ML-r2SCAN+rVV10 predicts that 1L PtSe₂ in contact with ZrSiTe has an unrelaxed work of separation W_sep of 0.27 J/m2. ML-r2SCAN+rVV10 predicts that 1L MoSi₂N₄ in contact with Ta(110) has an unrelaxed work of separation W_sep of 0.35 J/m2. ML-r2SCAN+rVV10 gives 1L BiOI in contact with graphite an unrelaxed work of separation W_sep of 0.26 J/m2. ML-r2SCAN+rVV10 predicts that 1L MoSSe (Se side down) in contact with TaC(100) has an unrelaxed work of separation W_sep of 0.64 J/m2.